Estimated by a model fitted to DFT

| compound | method | remark | W_sep [J m⁻²] |
|---|---|---|---|
| RuAl (110)/Ti₃SiC₂ (0001) interface | ML-r²SCAN+rVV10 | - | 5.03 |
| PdCoO₂ (011̄2)/Zr (0001) interface | ML-r²SCAN+rVV10 | - | 4.37 |
| WB₂ (101̄2)/PdHg (101) interface | ML-r²SCAN+rVV10 | - | 2.63 |
| NiB (111)/CoSi₂ (110) interface | ML-r²SCAN+rVV10 | - | 3.4 |
| Nb₃Pt (110)/Cu₂SnTe₃ (010) interface | ML-r²SCAN+rVV10 | - | 2.45 |
| Cmce CoGe2(201) on Fd-3m HfMo2(110) | ML-r²SCAN+rVV10 | - | 4.12 |
| NbAs₂ (101̄)/TaN (101̄0) (P6̄2m) interface | ML-r²SCAN+rVV10 | - | 2.32 |
| B₁₃C₂ (0001)/monoclinic MoO₂ (101̄) interface | ML-r²SCAN+rVV10 | - | 3.97 |
| Pm-3n W(100) on Fd-3m Bi2Ir2O7(100) | ML-r²SCAN+rVV10 | - | 4.72 |
| Cu (110)/VH₂ (111) interface | ML-r²SCAN+rVV10 | - | 2.41 |
| Co₃O₄ (100)/PbClF (001) interface | ML-r²SCAN+rVV10 | - | 0.89 |
| PdTe (101̄0)/KInTe₂ (110) interface | ML-r²SCAN+rVV10 | this method failed a lab check: work of separation | 0.62 |